# Machine-learning estimates

formula	symmetry	case	method	remark	result
CaMgSnS₄	#146	-	ML-r²SCAN+rVV10	-	hole effective mass m_p* 3.00 m_0
hexagonal Al₄SiC₄	-	migration of the aluminum vacancy, ion charge: 3, path: the easiest	ML-r²SCAN on a learned potential's paths	-	activation energy for migration 1.32 eV
Y2Ti6Al3Pd2	P-62m	-	ML-r2SCAN	-	electron-phonon resistivity at 300 K 120 μΩ·cm
Zr5Sc12InGeN6	P-4m2	(100) surface	ML-RPBE	-	RPBE-calculated adsorption energy E_ads for OH -2.34 eV
CaZr2O5	Pbam	Pt on Zr's site	ML-HSE06	further charges may be stable	(0/-1) thermodynamic transition level above the valence band edge 2.71 eV
Mg3Pt on amorphous HfO2	-	-	ML-r2SCAN	a learned potential made the glass	unrelaxed work of separation 2.01 J/m^2
BaZrN₂	#129	aluminum dopant on a zirconium site	ML-r²SCAN with HSE06 band edges	further charges may be stable	(0/-1) thermodynamic transition level above the valence band edge 0.58 eV
AgSbS₂	#15	tellurium dopant on an antimony site, Δμ at the growth limit of lowest defect ΔH_f	ML-r²SCAN with HSE06 band edges	further charges may be stable	formation energy with the Fermi level at midgap 0.71 eV